ML-r2SCAN+rVV10 with HSE06 band edges predicts that monolayer MoSe2 on Cd(0001) (remark: this method failed a lab check) has a Schottky barrier to the conduction band of 0.38 eV. ML-r2SCAN+rVV10 with HSE06 band edges gives 1L-PdSe$_{2}$ contacted by Nb$_{2}$CS$_{2}$ (remark: this method failed a lab check) a Schottky barrier to the conduction band of 1.73 eV. ML-r2SCAN+rVV10 with HSE06 band edges predicts that 1L-ZrSe$_{2}$ contacted by iridium(100) (remark: this method failed a lab check) has a Schottky barrier to the conduction band of 0.50 eV. ML-r2SCAN+rVV10 with HSE06 band edges predicts that monolayer TiS3 on NiSi2(111) (remark: this method failed a lab check) has a Schottky barrier to the conduction band of 0.21 eV. ML-r2SCAN+rVV10 with HSE06 band edges gives 1L-PtS$_{2}$ contacted by ruthenium(10$\bar{1}$1) (remark: this method failed a lab check) a Schottky barrier to the conduction band of 1.42 eV. ML-r2SCAN+rVV10 with HSE06 band edges gives 1L-Bi$_{2}$Te$_{3}$ contacted by zirconium ditelluride (remark: this method failed a lab check) a Schottky barrier to the conduction band of -0.07 eV. ML-r2SCAN+rVV10 with HSE06 band edges predicts that monolayer ZrNCl on In(001) (remark: this method failed a lab check) has a Schottky barrier to the conduction band of 0.18 eV. ML-r2SCAN+rVV10 with HSE06 band edges gives 1L-antimonene contacted by tantalum carbide (100) (remark: this method failed a lab check) a Schottky barrier to the conduction band of 0.45 eV. ML-r2SCAN+rVV10 with HSE06 band edges predicts that 1L-PtS$_{2}$ contacted by hafnium(0001) (remark: this method failed a lab check) has a Schottky barrier to the conduction band of 1.85 eV. ML-r2SCAN+rVV10 with HSE06 band edges predicts that 1L-SnSe contacted by nickel disilicide (111) (remark: this method failed a lab check) has a Schottky barrier to the conduction band of 0.82 eV. ML-r2SCAN+rVV10 with HSE06 band edges predicts that 1L-GeS contacted by nickel(100) (remark: this method failed a lab check) has a Schottky barrier to the conduction band of 0.88 eV. ML-r2SCAN+rVV10 with HSE06 band edges gives 1L-ZrS$_{2}$ contacted by iridium(100) (remark: this method failed a lab check) a Schottky barrier to the conduction band of 0.75 eV.